Surrogate-model predictions

estimated r2SCAN+rVV10 gives cubic AlP(110) with a cubic AuZn(111) overlayer (remark: this method failed a lab check: work of separation) a work of separation of 1.45 J/m^2.

estimated r2SCAN+rVV10 gives P6/mmm TaB2(10-12) on Immm CsS(011) (remark: this method failed a lab check: work of separation) a work of separation of 1.42 J/m^2.

estimated r2SCAN+rVV10 gives Fm-3m ZrC(100) on Cmcm ScSi(111) a work of separation of 2.11 J/m^2.

estimated r2SCAN+rVV10 gives tetragonal SnF4(001) with an orthorhombic perovskite KNbO3(010) overlayer a work of separation of 0.51 J/m^2.

estimated r2SCAN+rVV10 gives cubic La(111) with a tetragonal Mo2B(101) overlayer a work of separation of 3.32 J/m^2.

estimated r2SCAN+rVV10 predicts that orthorhombic Cr3C2(100) with a cubic LuS(100) overlayer has a work of separation of 2.87 J/m^2.

estimated r2SCAN+rVV10 gives cubic Ge(100) with an orthorhombic Nb5B6(010) overlayer (remark: this method failed a lab check: work of separation) a work of separation of 3.21 J/m^2.

estimated r2SCAN+rVV10 predicts that orthorhombic InOF(101) with a fcc Cu(110) overlayer (remark: this method failed a lab check: work of separation) has a work of separation of 1.3 J/m^2.

estimated r2SCAN+rVV10 gives P-3m1 Co2AlSi2(11-20) on I-42d AgGaTe2(101) (remark: this method failed a lab check: work of separation) a work of separation of 1.27 J/m^2.

estimated r2SCAN+rVV10 predicts that F-43m ZnTe(111)A on Fm-3m Mg2Ge(111) has a work of separation of 0.89 J/m^2.

estimated r2SCAN+rVV10 predicts that cubic AlP(111)B with a trigonal BaMg2As2(0001) overlayer has a work of separation of 0.69 J/m^2.

estimated r2SCAN+rVV10 gives F-43m AlP(111)A on F-43m GaAs(111)A a work of separation of 1.65 J/m^2.